Machine-learning estimates, not calculations

ML-hybrid DFT (HSE06) run on monoclinic HfO2 (P21/c, monoclinic), P_Hf–Si_Hf center (remark: shallow levels aren't counted) finished: ε(4-/5-) − E_v = 5.52 eV